formula & space group & system & method & remark & result \\
\hline
orthorhombic FeAl6 (100)/orthorhombic BaH2 (011) Schottky contact & - & - & ML-r2SCAN+rVV10 with HSE06 band edges & this method failed a lab check & n-type Schottky barrier 1.0 eV \\
NiGe (011) (MnP type) covered by Ir (001) & - & - & ML-r2SCAN+rVV10 & this method failed a lab check & work of separation 3.8 J/m^2 \\
Sm2AlTi & P4/mmm & (1 0 1) surface plane & ML-DFT (r2SCAN) & - & work function 3.1 eV \\
Mg3ZnO4 & I4/mmm & - & ML-r2SCAN+rVV10 & - & hole effective mass 1.0 m₀ \\
amorphous La67B28Fe5 oxynitride with 23% N & - & - & ML-DFT (r2SCAN) & a learned potential made the glass & zero-frequency dielectric constant 22 \\
a-Ti–Te–Se (31 at.% Ti, 33 at.% Te and 36 at.% Se) & - & - & ML-r2SCAN+rVV10 & a learned potential made the glass & tensile modulus 33 GPa \\
1L-α-In2Se3 (tetrahedral In down)/Mo (110) & - & - & ML-r2SCAN+rVV10 & - & unrelaxed interfacial cleavage energy 5.2 J/m^2 \\
In0.125Ga0.875As0.8125Sb0.1875/In0.5625Al0.4375As0.375P0.625 interface on AlAs0.875Sb0.125(001) & - & - & ML-HSE06 + SOC & this method failed a lab check & barrier height for electrons going from the first layer to the second layer 0.4 eV \\
LaIr6Rh3W2 & R-3m & (10-11) surface plane & ML-DFT (r2SCAN) & - & work function 3.8 eV \\
ordered CdTe0.5S0.5 & P-4m2 & (1 1 2) surface plane & ML-RPBE & - & RPBE adsorption energy of N 2.5 eV \\
C12H8O4S & C2/c & - & ML-r2SCAN+rVV10 & - & hole effective mass 6 m₀ \\
Ta4V6Si5Sb15 & P-4m2 & - & ML-DFT (r2SCAN) & - & shear modulus G 92 GPa \\
Ag3PS4 (silver orthothiophosphate) & Pmn2_1 & F at the S position (FS) & ML-r2SCAN with HSE06 band edges & further charges may be stable & E(+/0) - E_VBM 1.5 eV \\
K2ZnHClF2 & Cmce & - & ML-DFT (r2SCAN) & - & electron band mass 0.7 m₀ \\
RbCuZnSe2 & I-4m2 & - & ML-hybrid DFT (HSE06) & - & estimated E_g 2.0 eV \\
Cs2UO4 (caesium uranate) & I4/mmm & O diffusion via vacancies, ion charge: -2, path: the easiest & ML-HSE06 on a learned potential's paths & - & E_mig 0.7 eV \\
Zr4Ni3MoN3 & P-6m2 & - & ML-DFT (r2SCAN) & - & bulk resistivity at room temperature 69 μΩ-cm \\
InGaAs (68.75% In)/GaAs interface on InP(001) & - & - & ML-HSE06 + SOC & this method failed a lab check & barrier height for electrons going from the first layer to the second layer 0.3 eV \\
Be3InCu3Te7 & C2/m & - & ML-DFT (r2SCAN) & - & plasma frequency ω_p 2.1 eV \\
IrS2 (iridium disulphide) & Pnma & F at the S position (FS), in the growth environment that most promotes this defect & ML-r2SCAN with HSE06 band edges & further charges may be stable & defect formation energy at mid-gap 0.6 eV \\
ErPS & Pnma & (1 0 0) surface plane & ML-DFT (r2SCAN) & - & surface energy 0.8 J/m^2 \\
K2C6ON8 & Fddd & - & ML-DFT (r2SCAN) & - & estimated E_g 3.3 eV \\
HgGa4As4Se & R3m & F at the Hg position (FHg) & ML-hybrid DFT (HSE06) & further charges may be stable & E(0/−) - E_VBM 0.1 eV \\
AsP2Tl7 & P2_1/c & - & ML-r2SCAN+U & - & estimated E_g 0.0 eV \\
Sn13Si2 & P-1 & (100) surface & ML-DFT (r2SCAN) & - & work function 4.4 eV \\
Cs4UMn3As2S8 & P1 & - & ML-r2SCAN+rVV10 & without LO-TO splitting & highest phonon wavenumber at q = 0 (without LO–TO splitting) 375 cm-1 \\
C54 RuAl2 & - & Si at the Al position (SiAl) & ML-DD-RSH-CAM & further charges may be stable & E(+/0) - E_VBM 0.5 eV \\
LaGa4 & I4/mmm & (1 1 2) surface plane & ML-DFT (r2SCAN) & - & surface energy 0.6 J/m^2 \\
trigonal TiS2 (0001) covered by cubic HfO2 (111) & - & - & ML-r2SCAN+rVV10 & this method failed a lab check & work of separation 0.4 J/m^2 \\
NaGaSiO4 & R3 & H interstitial defect (H_i) & an ML model of the study of a defect (r2SCAN, against HSE06's band edges) & further charges may be stable & defect formation energy E_f (E_F at midgap, most favorable chemical potentials) 0.7 eV \\
NaGeSn12C12H9 & P1 & - & ML-HSEsol & - & estimated E_g 1.4 eV \\
La2AuPt3Si4 & P-4m2 & - & ML-DFT (r2SCAN) & - & bulk modulus B_0 146 GPa \\